{"formula": "film of TaC on diamond (001)", "xc": "ML-r2SCAN with HSE06 band edges", "remark": "this method failed a lab check", "electron Schottky barrier [eV]": 4.3}
{"formula": "Sc7AsS5", "sg": "Cmcm, orthorhombic", "xc": "ML-r2SCAN+rVV10", "plasma frequency [eV]": 2.4}
{"formula": "Zn (0001)/NaTaO3 (010) interface", "xc": "ML-r2SCAN+rVV10", "remark": "this method failed a lab check", "work of interfacial separation per unit area [J/m^2]": 0.5}
{"formula": "SrSb2O6", "sg": "P21/c, monoclinic", "xc": "ML-DFT-r2SCAN", "ε(0)": 10}
{"formula": "Li2Ti4O9", "sg": "C2/m", "xc": "ML-r2SCAN+rVV10", "estimated band gap [eV]": 3.5}
{"formula": "a-B2O3–HfO2–Al2O3 (33.6 mol% B2O3, 43.8 mol% HfO2, 22.7 mol% Al2O3)", "xc": "ML-r2SCAN+rVV10", "remark": "a learned potential made the glass", "per-atom formation energy [eV per atom]": -3.1}
{"formula": "single-layer SnSe/CoSi2 (111)", "xc": "ML-r2SCAN+rVV10 with HSE06 band edges", "remark": "this method failed a lab check", "electron Schottky barrier [eV]": 1.0}
{"formula": "Er-Os-Pd compound Er8Os5Pd3", "sg": "Pm-3m, cubic", "case": "neutral Os-site vacancy, Os-rich limit", "xc": "ML-DFT-r2SCAN", "E_f [eV]": 0.2}
{"formula": "scandium gallium hafnium selenide (ScGaHfSe4)", "sg": "P21/m, monoclinic", "xc": "ML-r2SCAN+rVV10", "K0 [GPa]": 34}
{"formula": "Ba2La3YbSeS6", "sg": "C2/m, monoclinic", "xc": "ML-r2SCAN+rVV10", "estimated band gap [eV]": 0.0}
{"formula": "tetragonal Ca4As2O (001)/monoclinic BaBiO3 (010) interface", "xc": "ML-r2SCAN+rVV10 with HSE06 band edges", "VBM of Ca4As2O relative to BaBiO3 [eV]": 0.4}
{"formula": "Pd-Ga compound Pd5Ga7", "sg": "I4mm, tetragonal", "case": "migration of the Ga interstitial, path: the easiest", "xc": "ML-r2SCAN on a learned potential's paths", "migration energy [eV]": 0.3}
{"formula": "NaTaO3/KTa0.75Sb0.25O3 on BiAlO3(001)", "xc": "an ML model of a dielectric-dependent hybrid + SOC", "remark": "this method failed a lab check", "CBM of KTa0.75Sb0.25O3 relative to NaTaO3 [eV]": -0.2}
{"formula": "Mg-Pt-Cu compound Mg2PtCu", "sg": "Pmc21, orthorhombic", "case": "neutral Cu-site vacancy, Cu-rich limit", "xc": "ML-DFT-r2SCAN", "E_f [eV]": 0.5}
{"formula": "mercury cadmium sulfide (HgCdS2)", "sg": "Pna21, orthorhombic", "case": "interstitial Cd", "xc": "ML-DFT-HSE06", "remark": "further charges may be stable", "(0/1+) donor level above the valence band [eV]": 1.4}
{"formula": "monolayer SnS2 on Pd(100)", "xc": "ML-r2SCAN+rVV10", "Wad (unrelaxed) [J/m^2]": 2.2}
{"formula": "interface of In0.625Ga0.375As0.5P0.5 with C1−xSnx (x = 0.71875), coherently strained to (001)-oriented AlAs0.125P0.875", "xc": "ML-HSE06 + SOC", "remark": "this method failed a lab check", "VBM of In0.625Ga0.375As0.5P0.5 relative to C0.28125Sn0.71875 [eV]": -0.9}
{"formula": "a-Al2O3–La2O3–Y2O3–TiO2 (49.1 mol% Al2O3, 26.4 mol% La2O3, 13.2 mol% Y2O3, 11.3 mol% TiO2)", "xc": "ML-r2SCAN with HSE06's shift", "remark": "a learned potential made the glass; this method failed a lab check", "estimated optical band gap (Tauc) [eV]": 4.8}
{"formula": "single-layer HfS2/V (110)", "xc": "ML-r2SCAN+rVV10 with HSE06 band edges", "remark": "this method failed a lab check", "electron Schottky barrier [eV]": 0.5}
{"formula": "Y2V5O8", "sg": "Immm", "xc": "ML-DFT-HSE06", "estimated band gap [eV]": 2.4}
{"formula": "amorphous Sb12Ge14Se40Te34", "xc": "ML-DFT-r2SCAN", "remark": "a learned potential made the glass", "static relative permittivity": 19}
{"formula": "AgBi2Se3Cl", "sg": "P21/m, monoclinic", "case": "La substitutional on Ag", "xc": "ML-DFT-HSE06", "remark": "further charges may be stable", "(0/1+) donor level above the valence band [eV]": 1.1}
{"formula": "a-Na2O–Ta2O5–TiO2 (59.1 mol% Na2O, 22.7 mol% Ta2O5, 18.2 mol% TiO2)", "xc": "ML-r2SCAN with HSE06's shift", "remark": "a learned potential made the glass; this method failed a lab check", "estimated optical band gap (Tauc) [eV]": 4.7}
{"formula": "a-HfSiO4/CoRh interface", "xc": "ML-DFT-r2SCAN", "remark": "a learned potential made the glass", "W_sep (unrelaxed) [J/m^2]": 1.0}
{"formula": "amorphous Bi60Mo40 oxide", "xc": "ML-r2SCAN with HSE06's shift", "remark": "a learned potential made the glass; this method failed a lab check", "estimated optical band gap (Tauc) [eV]": 3.6}
{"formula": "lanthanum vanadium tantalum carbide (La2VTaC4)", "sg": "R-3m, rhombohedral", "xc": "ML-DFT-r2SCAN", "ΔEf [eV per atom]": -0.3}
{"formula": "Pr2Be3NiW2O14", "sg": "P-1, triclinic", "xc": "ML-r2SCAN, with HSE06's ε∞", "ε(0)": 19}
{"formula": "Ca3Be8Al6Si2N16", "sg": "P-3m1, trigonal", "xc": "ML-DFT-r2SCAN", "modulus of rigidity [GPa]": 142}
{"formula": "Sr2CaAlO4F", "sg": "Fmmm", "case": "at 300 K", "xc": "ML-DFT-r2SCAN", "kL (no isotope scattering) [W m-1 K-1]": 2.3}
{"formula": "orthorhombic FeAl3Si2 (110)/orthorhombic InGaN2 (100) [wurtzite (11-20)] interface", "xc": "ML-r2SCAN+rVV10 with HSE06 band edges", "remark": "this method failed a lab check", "electron Schottky barrier [eV]": -0.2}
{"formula": "La8MgScAl4Pt", "sg": "R3m, rhombohedral", "xc": "ML-DFT-r2SCAN", "modulus of rigidity [GPa]": 22}
{"formula": "a-Al2O3–BaO–SiO2 (34.2 mol% Al2O3, 33.6 mol% BaO, 32.2 mol% SiO2)", "xc": "ML-r2SCAN+rVV10", "remark": "a learned potential made the glass", "Young's modulus E [GPa]": 71}